Estimates, from a fitted model

For each compound: ML-estimated bandgap [eV]; ML-estimated temperature of fusion [kelvin]; ML-estimated thermal conductivity κ [W/mK]; ML-estimated Debye temperature Θ_D [kelvin]
CsPrZnSe3 = 2.52, 1427, 0.79, 173
Sr2B2Te5 = 1.65, 1032, 1.06, 159
WO0.67Se1.33 = 1.42, 1566, 13.4, 235
VBi(TeO4)2 = 2.40, 1004, 1.22, 294
Rb4ReWBr6Cl6 = 1.51, 697, 0.51, 130
BaSi0.75Ge0.25O3 = 5.74, 1806, 1.92, 375
Sr4Ge3Cl2O9 = 4.78, 1702, 2.29, 347
RbGa2AsS2 = 1.99, 1205, 1.97, 250